ML estimates for materials that may not exist (not first-principles results).

TiTaVRh [P6$_{3}$/mmc, no. 194] / ML-r2SCAN / permittivity at 633 nm (ε1) -3.5